Note: every value here is a machine-learned estimate of the named method's result; none was calculated or measured. Some random noise has been added.

The ML-estimated r2SCAN+rVV10 number for the work of separation after relaxation of AgMg (110) on W₂B (101) with 1.2e15 atoms/cm² of oxygen between them (remark: this method has passed no lab check, and failed one on pairs that react) is 2.97 J/m^2.
For Sc (0001) bonded to TiSi-terminated Ti₅Si₃ (0001) with 10.5 atoms/nm² of aluminum in between (remark: this method has passed no lab check, and failed one on pairs that react), the film-substrate work of separation (including relaxation, with the impurity remaining on the surface where it is more stable) expected from ML-estimated r2SCAN+rVV10 is 2.69 J/m^2.
The entry for Sr (111)/Ta₂C (01-11) with an amount of chromium equivalent to 1.33 ML between film and substrate (remark: not checked against measurements) records the ML-estimated r2SCAN relaxed work of separation (cost per unit area of detaching the film, with the impurity on the more favourable face) as 1.9 J/m^2.
The predicted relaxed separation work (lower of the values for leaving the impurity on the film or on the substrate) for K (110)/B-terminated Ta₂B (001) with titanium at a dose of 1.0e15 cm^-2 between film and substrate (remark: not checked against measurements), using ML-estimated r2SCAN, is 0.7 J/m^2.
The short answer is that the ML-estimated r2SCAN+rVV10 relaxed separation work (lower of the values for leaving the impurity on the film or on the substrate) for In (101) on N-terminated tungsten carbide-structured TaN (0001) with an amount of aluminum equivalent to 1 ML between them (remark: this method has passed no lab check, and failed one on pairs that react) is 1.9 J/m^2.
In ML-estimated r2SCAN+rVV10, the relaxed work of separation (impurity left on the energetically preferred surface) associated with Mo (110) on TiN (110) with 11.9 atoms/nm² of carbon trapped beneath the film (remark: this method has passed no lab check, and failed one on pairs that react) is 3.2 J/m^2.
When RuAl (110) on LaAlO₃ (10-14) with 11.1 atoms of nitrogen per square nanometre between them (remark: not checked against measurements) is treated with ML-estimated r2SCAN, the work of separation (relaxed separated slabs minus the joined interface, per unit area, with the impurity on its preferred side) is 1.2 J/m^2.
System: a film of V (110) on LaAlO₃ (11-20) with sulfur impurities at 7.4e14 cm⁻² at the interface (remark: this method failed a lab check: a work of adhesion's change between two substrates); functional: ML-estimated r2SCAN+rVV10; work of separation (relaxed, with the impurity staying on whichever surface gives the lower energy): about 0.7 J/m^2.
For a system consisting of the Au (001)/Hf-terminated SrHfO₃ (101) stack with 7.5e14 atoms/cm² of hydrogen between the layers (remark: not checked against measurements), the ML-estimated r2SCAN work of adhesion (energy per area to part the interface into relaxed surfaces, leaving the impurity where the energy is lower) is 0.4 J/m^2.
